Surrogate-model predictions

w-AlN, yttrium–iron defect pair (YAl–FeAl); estimated HSE06 hybrid DFT (remark: shallow levels aren't counted); (+/0) defect level above the top of the valence band 0.55 eV
HfZrO4 (space group Pc), Cd on Zr's site next to Si on Hf's site, an ordered alloy; ML-HSE06 hybrid DFT (remark: shallow levels aren't counted); (0/-) defect level below the bottom of the conduction band 4.38 eV
wurtzite ZnO, hydrogen–silicon defect pair (H_{i}–Si_{O}); ML-estimated HSE06 hybrid DFT (remark: shallow levels aren't counted); (5+/3+) defect level above the top of the valence band 0.13 eV
monoclinic ZrO2 (space group No. 14), calcium–beryllium defect pair (CaZr–BeZr); ML-estimated HSE06 hybrid DFT (remark: shallow levels aren't counted); (0/-) defect level above the top of the valence band 1.36 eV
bromellite (BeO), zirconium–chlorine defect pair (ZrBe–ClO); surrogate HSE06 hybrid DFT; binding energy of the complex (energy released on pairing) for Cl_{O}^{-} + Zr_{Be}^{-} → (Cl_{O}–Zr_{Be})^{2-} 2.86 eV
monoclinic HfO2, vacancy–nitrogen defect pair (VHf–NO); estimated HSE06 hybrid DFT (remark: shallow levels aren't counted); (+/2-) defect level below the bottom of the conduction band 3.01 eV
alpha-quartz SiO2 (space group No. 154), vanadium interstitial paired with the oxygen vacancy; ML-predicted HSE06 hybrid DFT (remark: shallow levels aren't counted); (2+/+) defect level above the top of the valence band 3.06 eV
β-Ga2O3 (space group No. 12), hydrogen–fluorine defect pair (H_{i}–F_{i}); ML-estimated HSE06 hybrid DFT (remark: shallow levels aren't counted); (+/0) defect level above the top of the valence band 0.7 eV
rutile SnO2 (space group No. 136), magnesium–carbon defect pair (MgSn–CO); ML-predicted HSE06 hybrid DFT; binding energy of the complex (energy released on pairing) for C_{O}^{4+} + Mg_{Sn}^{2-} → (C_{O}–Mg_{Sn})^{2+} 4.53 eV
indium gallium zinc oxide (InGaZnO4) (space group No. 10), lutetium–aluminum defect pair (LuGa–AlZn), atomically ordered alloy; ML-estimated HSE06 hybrid DFT; binding energy of the complex (energy released on pairing) for Al_{Zn}^{+} + Lu_{Ga}^{0} → (Al_{Zn}–Lu_{Ga})^{+} 0.06 eV
2H-MoS2, rhenium–lithium defect pair (ReMo–LiMo); surrogate HSE06 hybrid DFT; binding energy of the complex (energy released on pairing) for Li_{Mo}^{3-} + Re_{Mo}^{+} → (Li_{Mo}–Re_{Mo})^{2-} 1.38 eV
wurtzite GaN, oxygen–vacancy defect pair (O_{i}–V_{Ga}); ML-predicted HSE06 hybrid DFT (remark: shallow levels aren't counted); (2-/3-) defect level below the bottom of the conduction band 0.54 eV
CuAu-I ordered InGaAs2, zinc–calcium defect pair (ZnIn–CaIn), atomically ordered alloy; ML-estimated HSE06 hybrid DFT (remark: shallow levels aren't counted); (0/-) defect level above the top of the valence band 0.05 eV
ZB InP, silicon–calcium defect pair (SiIn–CaIn); estimated HSE06 hybrid DFT; binding energy of the complex (energy released on pairing) for Ca_{In}^{-} + Si_{In}^{+} → (Ca_{In}–Si_{In})^{0} 0.41 eV
3C-SiC, sulfur–nitrogen defect pair (SC–NC); ML-HSE06 hybrid DFT; binding energy of the complex (energy released on pairing) for N_{C}^{+} + S_{C}^{2+} → (N_{C}–S_{C})^{3+} -0.94 eV
sapphire (Al2O3), fluorine–lanthanum defect pair (F_{i}–La_{Al}); ML-HSE06 hybrid DFT; binding energy of the complex (energy released on pairing) for La_{Al}^{0} + F_{i}^{-} → (La_{Al}–F_{i})^{-} 0.66 eV
2H-WSe2, molybdenum–calcium defect pair (MoW–CaW); ML-estimated HSE06 hybrid DFT; binding energy of the complex (energy released on pairing) for Ca_{W}^{3-} + Mo_{W}^{0} → (Ca_{W}–Mo_{W})^{3-} -0.12 eV
B1 MgO, sodium–aluminum defect pair (Na_{i}–Al_{Mg}); ML-predicted HSE06 hybrid DFT; binding energy of the complex (energy released on pairing) for EF = Ev + Eg/2 -0.35 eV
BN (space group F-43m), Ga on B's site next to S on N's site; estimated HSE06 hybrid DFT; binding energy of the complex (energy released on pairing) for Ga_{B}^{-} + S_{N}^{+} + e⁻ → (Ga_{B}–S_{N})^{-} 1.3 eV
diamond cubic Si, lithium–silver defect pair (Li_{i}–Ag_{Si}); ML-estimated HSE06 hybrid DFT; binding energy of the complex (energy released on pairing) for Ag_{Si}^{-} + Li_{i}^{+} → (Ag_{Si}–Li_{i})^{0} 0.85 eV
zinc-blende GaSb (space group F-43m), Cd on Ga's site next to interstitial Fe; estimated HSE06 hybrid DFT; binding energy of the complex (energy released on pairing) for p-type limit, EF = Ev 0.35 eV
cubic GaAs, indium–fluorine defect pair (InGa–FAs); estimated HSE06 hybrid DFT; binding energy of the complex (energy released on pairing) for F_{As}^{0} + In_{Ga}^{0} → (F_{As}–In_{Ga})^{0} 0.62 eV
rhombohedral LaAlO3 (space group R-3c), Mg on La's site next to Mn on La's site; ML-predicted HSE06 hybrid DFT; binding energy of the complex (energy released on pairing) for Mg_{La}^{+} + Mn_{La}^{2+} → (Mg_{La}–Mn_{La})^{3+} 0.33 eV
bixbyite In2O3, tin–silver defect pair (SnIn–AgIn); surrogate HSE06 hybrid DFT; binding energy of the complex (energy released on pairing) for Ag_{In}^{+} + Sn_{In}^{+} → (Ag_{In}–Sn_{In})^{2+} -0.17 eV